Calculated results with some random noise added

| crystal | space group | case | functional | remark | result |
|---|---|---|---|---|---|
| GaAs | - | B-O pair (B_Ga–O_As) | approximate hybrid DFT (HSE06) | - | Eb for neutral defects (> 0 is attractive) 0.13 eV |
| tetragonal SrTiO₃ | - | interstitial As diffusion, charge state +5 | approximate DFT (r2SCAN) | - | migration barrier for 3D diffusion 1.57 eV |
| 4H-SiC | P6₃mc | O-vacancy pair (O_C–V_Si) | approximate hybrid DFT (HSE06) | v_Si can rearrange into a lower defect | Eb for (O_C-V_Si)• from O_C•• + V_Si′ (> 0 is attractive) 3.62 eV |
| monoclinic ZrO2 | P21/c | Si on Zr's site next to interstitial H | approximate hybrid DFT (HSE06) | - | Eb for EF at midgap (> 0 is attractive) 0.57 eV |
| monoclinic HfO₂ | - | Sc-Sn pair (Sc_Hf–Sn_Hf) | approximate hybrid DFT (HSE06) | - | (−/3−) transition level below the conduction band 1.17 eV |
| ZnO | - | Cu-vacancy pair (Cu_Zn–V_Zn) | approximate hybrid DFT (HSE06) | - | Eb for (Cu_Zn-V_Zn)× from Cu_Zn× + V_Zn× (> 0 is attractive) 0.74 eV |
| alpha-quartz GeO2 | P3121 | P on Ge's site next to a vacancy of Ge | approximate hybrid DFT (HSE06) | the host may rearrange around P_Ge–v_Ge(+1); P_Ge–v_Ge can rearrange into a lower defect; v_Ge can rearrange into a lower defect | Eb for (P_Ge-V_Ge)• from P_Ge• + V_Ge× (> 0 is attractive) 0.61 eV |
| θ-Al₂O₃ | - | interstitial vanadium diffusion, charge state +2, unpaired electrons: 3 | approximate hybrid DFT (HSE06) | r2SCAN's barrier changed by +0.36 eV from the smaller supercell to the larger, so it may not be converged in the cell's size; By the program's test, r2SCAN's top is a crossing of two electronic states, and not a smooth saddle | migration barrier along [0 1 0] 1.34 eV |
| cubic Y₂O₃ | Ia-3 | Ca-F pair (Ca_Y–F_O) | approximate hybrid DFT (HSE06) | a level of Ca_Y–F_O(-1) may be missing | Eb for (Ca_Y-F_O)′ from Ca_Y′ + F_O× (> 0 is attractive) 0.4 eV |
| Si | - | H-N pair (Hᵢ–Nᵢ) | approximate hybrid DFT (HSE06) | - | Eb for (Hᵢ-Nᵢ)× from Hᵢ• + Nᵢ′ (> 0 is attractive) 2.7 eV |
| rhombohedral perovskite LaAlO₃ | - | F-Si pair (F_O–Si_Al) | approximate hybrid DFT (HSE06) | - | Eb for (F_O-Si_Al)•• from F_O• + Si_Al• (> 0 is attractive) -0.27 eV |
| α-quartz SiO2 | P3221 | Ge on Si's site next to a vacancy of O | approximate hybrid DFT (HSE06) | - | Eb for (Ge_Si-V_O)× from Ge_Si× + V_O× (> 0 is attractive) 1.45 eV |
| wurtzite AlN | P63mc | Zr on Al's site next to interstitial N | approximate hybrid DFT (HSE06) | - | Eb for (Zr_Al-Nᵢ)× from Zr_Al• + Nᵢ′ (> 0 is attractive) 1.36 eV |
| wurtzite GaN | P63mc | Ge on Ga's site next to Mg on Ga's site | approximate hybrid DFT (HSE06) | - | Eb for EF at midgap (> 0 is attractive) 0.12 eV |
| HfZrO4 | Pc | Ga on Hf's site next to Mg on Hf's site, an ordered alloy | approximate hybrid DFT (HSE06) | the host may rearrange around Ga_Hf–Mg_Hf(0); the host may rearrange around Mg_Hf(0) | Eb for neutral defects (> 0 is attractive) 0.93 eV |